NdEr3S6 (P21/m) was studied in ML-DFT-r2SCAN, where its optical dielectric constant calculated with r2SCAN equals 6.3. Within an ML model of a dielectric-dependent hybrid+SOC, the β-Al1.25In0.25Ga0.5O3/β-Ga1.75Al0.25O3 interface, pseudomorphic on β-Al1.25Ga0.75O3(−201) (remark: this method failed a lab check) is found to have a VBO (first layer relative to the second layer) of 0.0 eV. Within ML-r²SCAN+rVV10 with HSE06 band edges, a HgIn(10-14) (R-3m) contact on GeS2(001) (P2_1/c) (remark: this method failed a lab check) is found to have an n-type Schottky barrier of 0.7 eV. Within ML-RPBE, the (001) surface of Na7Ge7H14C20 (C2/m) is found to have a DFT (RPBE) adsorption energy for O* of 1.0 eV. Within ML-r²SCAN+U on a learned potential's paths, O vacancy diffusion in Cu3InO3 (#194) (ion charge: -2, path: the easiest) is found to have a migration barrier Em of 0.9 eV. Within ML-DFT-r2SCAN, amorphous SiO2/HfO2 with an oxide layer of 75% Mg and 25% Ho (remark: a learned potential made the glass; this method failed a lab check; the HfO2 is largely crystalline) is found to have a Vt shift of -0.34 V. Hg2SeTe (#65) was studied in ML-r²SCAN+rVV10, where its enthalpy of formation equals -0.1 eV/atom. Within ML-r²SCAN+rVV10, a-SiNaHfOx (Si:Na:Hf = 76:14:10) (remark: a learned potential made the glass) is found to have an E_form of -3.0 eV/atom.